Estimates from a network trained on simulations for materials that may not exist (not simulated directly)

1. Ca2SrAlN3 (Cc): ML-HSE06 electronic permittivity 5.0
2. NaPu2AgP4O16 (Ima2): ML-r2SCAN and HSE06 electronic permittivity 3.2
3. Na3Ba(CO3)2Cl (Fd-3): ML-r2SCAN+U and HSE06 electronic permittivity 2.4
4. Ba2Be6ZnAs6O24 (P-1): ML-r2SCAN electronic permittivity 3.0
5. LiTl3Ga3SnSe10 (Cm): ML-r2SCAN electronic permittivity 7.8
6. MgZnBeO3 (Pbca): ML-HSE06 electronic permittivity 3.1
7. Li3BaCuTe3 (lithium barium copper telluride) (Pmm2): ML-HSE06 electronic permittivity 6.0
8. WMo2Se2O4 (P3m1): ML-HSE06 electronic permittivity 9